Neural-network predictions (not calculations)

Calculations on CuNiW$_{2}$O$_{8}$ (P$\bar{1}$) with ML-r²SCAN yield an average electron effective mass of 9 mₑ.

With ML-r2SCAN+U, we obtain for Cu$_{2}$CaO$_{3}$ (Pmmn) a B$_{0}$ of 92 GPa.

Calculations on CdSbS2Cl (Pnma) with ML-r²SCAN yield a B$_{0}$ of 36 GPa.

Calculations on a (11$\bar{2}$1)-oriented RbAsOI$_{4}$ surface (P31m) with ML-r²SCAN yield an ionization potential (IP) of 6.0 eV.